# Predictions of a model fitted to DFT for real and hypothetical materials (not first-principles results)

Calculations on the (151) face of orthorhombic B2O6Zn3 in Cmmm with ML-r2SCAN+U+rVV10 yield a surface energy per unit area of 0.89 J/m2.
Calculations on orthorhombic V8W in Fmmm with ML-r2SCAN yield an E_form of -0.01 eV atom⁻¹.
With ML-r2SCAN with HSE06 band edges, we obtain for As on O's site in Mg3(BO3)As in P63/mmc (remark: further charges may be stable) a trap level Et − Ev (0/−) of 1.53 eV.
With ML-r2SCAN+rVV10, we obtain for triclinic AgC2N2H4S in P-1 a B0 of 21.3 GPa.
With ML-r2SCAN, we obtain for hexagonal Li8S6Zr in P63cm an estimated energy gap of 2.82 eV.
With ML-r2SCAN with HSE06 band edges, we obtain for Pd2Ga deposited on AlGaN2(0001) (remark: this method failed a lab check) an n-type barrier height of 1.84 eV.
Calculations on orthorhombic La2O4Zn in Pnma with ML-r2SCAN yield a mh of 3.07 m_e.
Calculations on the (310) face of cubic NbS4Tl3 in I-43m with ML-r2SCAN+rVV10 yield an ionization potential of 5.84 eV.
With ML-r2SCAN+rVV10, we obtain for NaAlSnO4 in P4122 a shear modulus μ of 68 GPa.
With ML-r2SCAN+rVV10, we obtain for hexagonal Nb3Te4(10-10) on a cubic AlP(110) substrate (remark: this method failed a lab check) a work of separation of 0.96 J/m2.
Calculations on a-Si0.75Sr0.25O0.508N0.828 with ML-r2SCAN with HSE06's shift (remark: a learned potential made the glass; this method failed a lab check) yield an estimated optical gap E_opt from Tauc extrapolation of 4.64 eV.
With ML-r2SCAN, we obtain for a dilute solid solution of ruthenium in fcc Pt a heat of solution ΔH_sol from the pure element of -0.08 eV.
Calculations on LaMoO4 in P2/c with ML-r2SCAN+U yield an estimated energy gap of 1.20 eV.
Calculations on hexagonal BaIr4Sn2Zr in P-6 with ML-r2SCAN yield a shear modulus μ of 46.5 GPa.
With ML-r2SCAN, we obtain for amorphous SiO2/HfO2 with an oxide layer of 75% Sr and 25% B (remark: a learned potential made the glass; this method failed a lab check; the HfO2 is largely crystalline) a ΔVT of -0.986 V.
Calculations on hexagonal TaB2(10-11) on a cubic ZnTe(100) substrate with ML-r2SCAN+rVV10 (remark: this method failed a lab check) yield a work of separation of 0.92 J/m2.
Calculations on Tl3Pt on amorphous ZrO2 with ML-r2SCAN (remark: a learned potential made the glass) yield a work of adhesion Wad for rigid separation of 0.30 J/m2.
Calculations on amorphous 73.5HfO2·18.4MgO·4.9Nb2O5·3.2Al2O3 with ML-r2SCAN (remark: a learned potential made the glass) yield a static k value of 18.3.
Calculations on cubic Nb3Sn(100) on an orthorhombic NiSi(001) substrate with ML-r2SCAN+rVV10 (remark: this method failed a lab check) yield a work of separation of 3.97 J/m2.
With ML-r2SCAN, we obtain for a dilute solid solution of tin in face-centered cubic Au a heat of solution ΔH_sol from the pure element of 0.10 eV.
Calculations on the (110) face of orthorhombic Au2IrMg5 in Pbam with ML-r2SCAN yield a surface energy per unit area of 1.02 J/m2.
With ML-r2SCAN+rVV10, we obtain for monoclinic C6H14Cl2MnTa2O4 in P21 an average electron effective mass of 15.4 m_e.
With ML-r2SCAN+rVV10 with HSE06 band edges, we obtain for a Pt(001) coating on rhombohedral perovskite-type LaAlO3(11−20) an n-type barrier height of 2.33 eV.
With ML-r2SCAN+rVV10 with HSE06 band edges, we obtain for Cmcm ScGe2(010) on R-3 CaSnO3(10-14) (remark: this method failed a lab check) an n-type barrier height of 0.41 eV.